Throughout this document, values are a machine-learned model's estimates of what the named functional would produce, not calculations or measurements. Some random noise has been added.

For the Zn interstitial at the Si(001) face beneath a layer of amorphous Zr0.7La0.3O1.85 (remark: an idealized interface; a learned potential made the glass), ML-predicted r2SCAN gives the dopant segregation energy as -1.5 eV.
The total association energy (energy released when the vacancy and all dopants come together, all species neutral) for a dopant-vacancy complex of composition Bi3PV in Ge, according to ML-predicted HSE06, is 6.5 eV.
Property: relaxed separation work; system: the Fe(110)/HfC(001) (rock salt structure) junction incorporating an amount of Cl equivalent to 0.15 ML (remark: this method has passed no lab check, and failed one on pairs that react); ML-predicted r2SCAN+rVV10 value: about 1.8 J/m².
In the ML-predicted HSE06 description of Se at a site normally held by S paired with a single Mg atom replacing Mo at nearest-neighbour distance in monolayer MoS2 (remark: all defects neutral), the defect-pair binding energy is 0.6 eV.
For reference, the ML-predicted HSE06 trapping energy (energy released when the neutral cluster binds one more neutral interstitial) for the W interstitial bound to the vacancy-dopant cluster NV in germanium is 4.6 eV.
The ML-predicted r2SCAN prediction for the segregation energy (final minus initial energy as the dopant leaves the semiconductor interior for the best interface site) of Te occupying one Si site in the interfacial region of Mg/Si(001) (remark: an idealized interface) is -2.4 eV.
Modelling the O_i defect bound to the MgV complex in silicon with ML-predicted HSE06, one finds that the attachment energy (one extra neutral interstitial joining a neutral cluster, positive if bound) is about 2.27 eV.
According to ML-predicted r2SCAN, the relaxed interfacial work of separation for the Ag(001)/Ti2N(101) (anti-rutile structure) junction incorporating 5.3 atoms/nm² of Mn (remark: not checked against measurements) equals about 2.4 J/m2.
For the relaxed film-substrate work of separation of the Au(111)/α-MoB-type MoB(112) junction incorporating 4.3 atoms/nm² of F (remark: not checked against measurements), ML-predicted r2SCAN yields 0.8 J/m².
Entry for an interface between Zr2Cu (relaxed from COD 1524981) and Si(111) containing the Nb_i defect (remark: an idealized interface): ML-predicted r2SCAN segregation energy (minimum dopant energy over interface sites minus its energy within the semiconductor) = about -1.5 eV.
